In place of calculations or measurements, all entries below give a machine-learned model's estimate of what the named method would yield. Some random noise has been added.

With exchange and correlation described by ML-HSE06, the complex binding energy (neutral pair from neutral constituents, energy cost of separating the pair) for Be on Ge's site next to interstitial Ta in alpha-quartz GeO2 (P3121) is 6.67 eV.
With exchange and correlation described by ML-r2SCAN, the bulk-to-interface transfer energy (dopant energy at the best interface site minus that in the semiconductor) for W at an interstitial site at the interface of Zr5Ge3 on Si(111) (remark: an idealized interface) is about -3.3 eV.
Note on Cl on O's site next to In on Mg's site in MgO (Fm-3m): binding energy (positive if they attract) (between neutral defects) with ML-HSE06 is about 0.39 eV.
The ML-r2SCAN functional places the segregation energy per dopant atom for the Pd2As/Si(100) heterointerface hosting one Mg atom in place of a host Si atom (remark: an idealized interface) at -2.5 eV.
The ML-HSE06 number for the pairing energy (isolated defects minus complex) for neutral pair from neutral constituents of interstitial Mn adjacent to substitutional Cl on the O site in wurtzite ZnO (P6₃mc) is about -0.25 eV.
For the tantalum–vacancy complex (Ta_i–V_Zn) in ZnSe (zinc(II) selenide), the ML-HSE06 Eb for neutral defects (energy cost of separating the pair) is 4.8 eV.
For reference, the ML-r2SCAN work of separation (relaxed separated slabs minus the joined interface, per unit area, with the impurity on its preferred side) for the Ir(111)/antifluorite-type Na2O(111) interface after the addition of P at a coverage of 1/3 ML (remark: not checked against measurements) is 0.21 J/m^2.
Going by ML-r2SCAN, the interface segregation energy for Se on a host lattice site at the SiGe(110) face beneath a layer of SrSi (relaxed from COD 1538529) (remark: an idealized interface) should be -2.85 eV.
According to ML-HSE06, the cluster binding energy (isolated neutral vacancy and dopants minus the neutral cluster) for a monovacancy with two N and two Be substituted in its first shell in Ge equals 4.4 eV.
We consider Bi substituting for Si at the interface of Lu on SiGe(100) (remark: an idealized interface), for which the ML-r2SCAN interfacial segregation energy is about -1.07 eV.
